A fitted model's guesses for possibly hypothetical materials (not simulated directly):

Task: estimate the ML-hybrid DFT (HSE06) result for SrO2 (I4/mmm, tetragonal).
Answer: n_max − n_min 0.084

Q: What does ML-DFT (r2SCAN) give for BiPbPO5 (P-1, triclinic)?
A: The n_max − n_min is 0.078.

Task: estimate the ML-hybrid DFT (HSE06) result for RaBa2Si6O12N2 (P-3, trigonal).
Answer: n_max − n_min 0.015

Task: estimate the ML-hybrid DFT (HSE06) result for In2SrSe4 (I-4, tetragonal).
Answer: n_max − n_min 0.200

Task: estimate the ML-hybrid DFT (HSE06) result for InAl4N5 (I-4).
Answer: n_max − n_min 0.024

Task: estimate the ML-hybrid DFT (HSE06) result for CaCrSi2O6 (P-4).
Answer: n_max − n_min 0.022

Task: estimate the ML-hybrid DFT (HSE06) result for Bi2PbO4 (P21/c, monoclinic).
Answer: n_max − n_min 0.098

Task: estimate the ML-r²SCAN and HSE06 result for RuBaO4 (I41/amd, tetragonal).
Answer: n_max − n_min 0.121

Q: What does ML-hybrid DFT (HSE06) give for VBi2O4 (I4/mmm, tetragonal)?
A: The n_max − n_min is 0.146.

Task: estimate the ML-DFT (r2SCAN) result for La3TeO6Cl3 (P63/m, hexagonal).
Answer: n_max − n_min 0.068

Task: estimate the ML-HSE06, of the electrons alone, at long wavelengths result for ZrHfCa2S6 (P21/c, monoclinic).
Answer: n_max − n_min 0.047

Q: What does ML-hybrid DFT (HSE06) give for CdH2SBr2 (Cmc21, orthorhombic)?
A: The n_max − n_min is 0.094.